Machine-learning estimates for known or invented materials:

compound & space group & theory & remark & estimated E$_{g}$ [eV] \\
\hline
Tb$_{3}$Al$_{3}$Ga$_{5}$Ir$_{3}$ & Cmc2$_{1}$, No. 36 & ML-r²SCAN & 4f levels left out & 0.00 \\